Note: every value here is a machine-learned estimate of the named method's result; none was calculated or measured. Some random noise has been added.

For the impurity-modified work of separation of the Ag(111)/VN(001) (rock salt structure) interface with O at 0.92 monolayer coverage (remark: this method has passed no lab check, and failed one on pairs that react), ML-estimated r2SCAN+rVV10 yields 1.3 J/m².
Evaluating the defect-pair binding energy for interstitial O and the P_Ga substitutional defect on neighbouring sites in GaN (P63mc) (remark: all defects neutral) with ML-estimated HSE06 gives about 2.7 eV.
System: the Be-on-La substitution directly beside Sb substituting for O in La2O3; functional: ML-estimated HSE06; binding energy (neutral pair relative to its separate neutral parts, positive if bound): 2.4 eV.
Method: ML-estimated HSE06; property: binding energy (drop in energy from two distant neutral defects to one neutral pair); structure: C on the Al sublattice as a nearest neighbour of Cr occupying one Al site in AlAs (F-43m); value: 0.53 eV.
Note that the ML-estimated r2SCAN segregation energy per dopant atom for a substitutional Sb atom located at the Si(001)/amorphous B0.9Hf0.1O1.55 boundary (remark: an idealized interface; a learned potential made the glass) is -0.3 eV.
The dopant segregation energy (best interface site relative to the semiconductor interior, negative if the interface is preferred) for the Ru interstitial at the YSi/SiGe(110) interface (remark: an idealized interface), according to ML-estimated r2SCAN, is -1.8 eV.
Modelling the Cr(110)/ThO2(110) (fluorite structure) stack with C at an areal density of 3.0 nm^-2 between the layers (remark: this method failed a lab check: a work of adhesion's change between two substrates) with ML-estimated r2SCAN+rVV10, one finds that the work of separation is about 1.0 J/m².
For Si (Fd-3m) containing an interstitial O atom attached to the S2V cluster (remark: all defects neutral), the ML-estimated HSE06 binding energy of the added interstitial is about 2.8 eV.
What does ML-estimated r2SCAN+rVV10 give for the relaxed separation energy per unit area of Cu(111) on TaN-ended ε-TaN-type TaN(11-21) with Al at an areal density of 8.6 nm^-2 between them (remark: this method has passed no lab check, and failed one on pairs that react)? about 3.1 J/m2.
System: one Na atom in an interstitial position in the first coordination shell of As on the Sn sublattice in SnO (P4/nmm) (remark: all defects neutral); functional: ML-estimated HSE06; defect-defect binding energy: 0.4 eV.
